Properties predicted by machine learning (not calculations).

When amorphous Al2O3-B2O3-CaO (molar ratio 84.8:5.7:9.5) is calculated with ML-r²SCAN+rVV10 (remark: a learned potential made the glass), the formation energy is -3.19 eV per atom.